Approximate values from a learned model for real and hypothetical materials:

1. triclinic Si<sub>3</sub>As<sub>2</sub>S<sub>3</sub> in P1, Si on the As site: ML-DFT-HSE06 (remark: further charges may be stable) transition level above valence band (0/-1) 1.23 eV
2. monoclinic Cd<sub>3</sub>Ga<sub>2</sub>P<sub>4</sub> in C2/c, vacant P site: ML-DD-RSH-CAM (remark: further charges may be stable) transition level above valence band (0/-1) 0.74 eV
3. orthorhombic Zn<sub>2</sub>TaN<sub>3</sub> in Cmc2<sub>1</sub>, Co at the Zn position: ML-r²SCAN with HSE06 band edges (remark: further charges may be stable) transition level above valence band (0/-1) 3.09 eV
4. trigonal BaSr<sub>2</sub>MgSi<sub>2</sub>O<sub>8</sub> in P-3m1, Li at the Sr position: ML-DFT-HSE06 (remark: further charges may be stable) transition level above valence band (0/-1) 0.64 eV
5. cubic WN<sub>2</sub> in Fd-3m, Ca at the W position: ML-r²SCAN with HSE06 band edges (remark: further charges may be stable) transition level above valence band (0/-1) 0.58 eV
6. La2ScAlO6 in P21/c, Sm on La's site: ML-r²SCAN with HSE06 band edges (remark: further charges may be stable; 4f levels left out) transition level above valence band (0/-1) 5.45 eV
7. Cs7KGe4Se12 in Fm-3m, Se on Cs's site: ML-DFT-HSE06 (remark: further charges may be stable) transition level above valence band (0/-1) 1.18 eV
8. trigonal Y<sub>2</sub>Sc<sub>4</sub>S<sub>9</sub> in P-3c1, vacant S site: ML-DFT-HSE06 (remark: further charges may be stable) transition level above valence band (0/-1) 2.84 eV
9. tetragonal La<sub>3</sub>HfGa<sub>3</sub>O<sub>11</sub> in I4/mcm, native O interstitial: ML-r²SCAN+rVV10 with HSE06 band edges (remark: further charges may be stable) transition level above valence band (0/-1) 2.29 eV
10. MgCdSeS in P3m1, Cl on S's site: ML-r²SCAN+rVV10 with HSE06 band edges (remark: further charges may be stable) transition level above valence band (0/-1) 2.53 eV
11. tetragonal AgMg<sub>2</sub>InTe<sub>4</sub> in I-42m, vacant Mg site: ML-r²SCAN with HSE06 band edges (remark: further charges may be stable) transition level above valence band (0/-1) 0.57 eV
12. orthorhombic Ca<sub>2</sub>VN<sub>3</sub> in Cmc2<sub>1</sub>, Li at the Ca position: ML-r²SCAN with HSE06 band edges (remark: further charges may be stable) transition level above valence band (0/-1) 0.36 eV
13. rhombohedral ordered InAs<sub>0.5</sub>P<sub>0.5</sub> in R3m, Mg at the In position: ML-DFT-HSE06 (remark: further charges may be stable) transition level above valence band (0/-1) 0.03 eV
14. orthorhombic ScInS<sub>3</sub> in Cmc2<sub>1</sub>, Mg at the In position: ML-r²SCAN+rVV10 with HSE06 band edges (remark: further charges may be stable) transition level above valence band (0/-1) 0.21 eV
15. tetragonal SrWO<sub>4</sub> in I4<sub>1</sub>/a, Li at the Sr position: ML-r²SCAN with HSE06 band edges (remark: further charges may be stable) transition level above valence band (0/-1) 1.19 eV
16. rhombohedral ZnInAsTe in R3m, Mg at the In position: ML-r²SCAN+rVV10 with HSE06 band edges (remark: further charges may be stable) transition level above valence band (0/-1) 0.02 eV